# Approximate values from a learned model for possibly hypothetical materials (not simulated directly)

* P6/mmm VB2(10-11) on P63mc AlN(11-20): ML-r2SCAN+rVV10 with HSE06 band edges (remark: this method failed a lab check) electron barrier 2.59 eV
* trigonal Mn₃TeCl₇ [P3m1, trigonal]: ML-r2SCAN+rVV10 mean electron mass 2.60 electron masses
* orthorhombic KAuCd₂ [Cmcm, orthorhombic]: ML-r2SCAN meta-GGA resistivity at 300 K 24.0 μΩ cm
* PtSb/aluminum arsenide (001) stack: ML-r2SCAN meta-GGA interface energy 0.54 J/m²
* glassy Te₀.₅₇Ag₀.₃₅Zr₀.₀₈: ML-r2SCAN+rVV10 (remark: a learned potential made the glass) density 7.03 g/cm³
* cubic Ni₆PtCu(111) surface [Fm-3m, cubic]: ML-RPBE adsorption energy of H by RPBE -0.46 eV
* amorphous Sb57Mg37Al6 oxide: ML-r2SCAN meta-GGA (remark: a learned potential made the glass) formation energy -2.26 eV/atom
* triclinic S₁₂Cl₈F₃N₃O [P-1, triclinic]: ML-HSE06 hybrid DFT estimated band gap 3.17 eV
* monoclinic Sn₃Ta₇O₂₀ [C2/c, monoclinic]: ML-r2SCAN meta-GGA energy of formation -2.71 eV per atom
* monoclinic AlRh₂Pt₈ [C2/m, monoclinic]: ML-HSE06 hybrid DFT estimated band gap 0.00 eV
* monoclinic TiV₂HgC₂ [P2, monoclinic]: ML-r2SCAN, quasi-harmonic to first order mean linear thermal expansion at 300 K by r2SCAN 7.4 10⁻⁶/K
* orthorhombic BiHf₇Si₇BO₃₂(101) surface [Pmm2, orthorhombic], from the bulk band edges: ML-HSE06 hybrid DFT ionization potential 8.34 eV
* In₀.₅₆₂₅Ga₀.₄₃₇₅As₀.₁₈₇₅P₀.₇₅Sb₀.₀₆₂₅/Al₀.₇₅Ga₀.₂₅As₀.₁₈₇₅Sb₀.₈₁₂₅ heterostructure grown on GaSb(001): ML-HSE06 + spin-orbit coupling (remark: this method failed a lab check) electron barrier from the first layer into the second 0.96 eV
* Sc₃Fe gate electrode on a-Al₂O₃, with 2 O/nm² at the interface: ML-r2SCAN meta-GGA (remark: a learned potential made the glass; this method failed a lab check) effective work function 3.37 eV
* β-Al₀.₅In₀.₂₅Ga₁.₂₅O₃/β-(AlₓGa₁₋ₓ)₂O₃ (x = 0.75) heterostructure grown on β-AlIn₀.₂₅Ga₀.₇₅O₃(001): an ML model of a dielectric-dependent hybrid + spin-orbit coupling (remark: this method failed a lab check) hole barrier from the first layer into the second 0.36 eV
* β-AlGaO₃/β-(InₓGa₁₋ₓ)₂O₃ (x = 0.125) heterostructure grown on β-AlIn₀.₂₅Ga₀.₇₅O₃(010): an ML model of a dielectric-dependent hybrid + spin-orbit coupling (remark: this method failed a lab check) electron barrier from the first layer into the second -1.36 eV
* triclinic Mg₄HfN₄ [P-1, triclinic], at 300 K: ML-r2SCAN meta-GGA isotopically pure lattice thermal conductivity 7.8 W/(m K)
* rhombohedral KInS₂ [R-3m, rhombohedral]: ML-r2SCAN+rVV10 energy of formation -1.16 eV per atom
* LiLaCuGa [F-43m], (331) surface: ML-r2SCAN meta-GGA surface energy 0.86 J/m²
* glassy Te₀.₆₂As₀.₃₃Ge₀.₀₅: ML-r2SCAN+D3 (remark: a learned potential made the glass) formation energy 0.11 eV/atom
* P-3m1 magnesium antimonide (10-11) covered by P6₃mc aluminum nitride (0001)A: ML-r2SCAN+rVV10 with HSE06 band edges valence offset (film less substrate) -2.78 eV
* β-In0.5Ga1.5O3/β-Al0.5Ga1.5O3 on β-Al1.5In0.5O3(−201): an ML model of a dielectric-dependent hybrid + spin-orbit coupling (remark: this method failed a lab check) hole barrier from the first layer into the second 0.31 eV
* tetragonal LiAlGeTe₄ [I-4, tetragonal]: ML-r2SCAN+rVV10 (remark: without LO-TO splitting) top optical phonon 348 cm⁻¹
* Im-3m tungsten(100)/Pnma antimony selenide (100) Schottky contact: ML-r2SCAN+rVV10 with HSE06 band edges (remark: this method failed a lab check) electron barrier 0.69 eV